AlNaPo₂ (I-42d), (213) slab, from the bulk band edges
functional: ML-r2SCAN
VBM depth below vacuum: 5.1 eV